At the ML-r²SCAN level, Tm2Mn5Fe2Pd9Pt10 (P4/mmm) shows a shear modulus of elasticity of 72 GPa.
According to ML-r²SCAN, Ba12Fe2Te3As7P3 (#143) has a bulk elastic modulus of 34.2 GPa.
According to ML-r²SCAN, a neutral missing boron atom in B2MnGe (#225) (B-rich) has an E_form of -0.45 eV.
At the ML-HSE06+SOC level, InAs/GaAs on AlAs0.5P0.5(110) (remark: this method failed a lab check) shows a conduction band step from InAs to GaAs of 0.78 eV.